# Neural-network predictions for real and hypothetical materials

We ran ML-r2SCAN+rVV10 shifted to the HSE06 gap on Te5H5N9O6 (P4mm) and found that its E_onset (direct absorption, α = 1/μm) is 3.23 eV.
When Ac6UCl10 (P1, triclinic) is calculated with ML-r2SCAN+rVV10 shifted to the HSE06 gap, the E_onset (direct absorption, α = 1/μm) is 0.99 eV.
When C10H14F6N2O4Zn2 (P-1, triclinic) is calculated with ML-r2SCAN+rVV10 shifted to the HSE06 gap, the E_onset (direct absorption, α = 1/μm) is 5.83 eV.
When C3H10Re3NO3Pb (C2, monoclinic) is calculated with ML-r2SCAN shifted to the HSE06 gap + SOC, the E_onset (direct absorption, α = 1/μm) is 2.81 eV.